Surrogate-model predictions

formula & functional & remark & work of separation [J/m²] \\
\hline
film of cubic LuRh2(111) on α-B6O(0001) & surrogate r2SCAN+rVV10 & this method failed a lab check: work of separation & 4.53 \\
film of tetragonal Fe2B(211) on β-Co(110) & surrogate r2SCAN+rVV10 & - & 4.47 \\
Fm-3m Ni(110) on Pm-3m YAg(111) & surrogate r2SCAN+rVV10 & - & 3.24 \\
film of fcc Cu(100) on tetragonal Ta2Si(211) & surrogate r2SCAN+rVV10 & - & 3.86 \\
film of cubic Co2MnSi(110) on rhombohedral MgCN2(01-12) & surrogate r2SCAN+rVV10 & this method failed a lab check: work of separation & 0.56 \\
film of L12 ThRh3(110) on hexagonal C(0001) & surrogate r2SCAN+rVV10 & - & 1.17 \\